Learned estimates of DFT results:

the interface between Mo(110) and wurtzite-type GaN(10−10) was studied in ML-r²SCAN+rVV10 with HSE06 band edges, where its n-type Schottky barrier height equals 1.1 eV.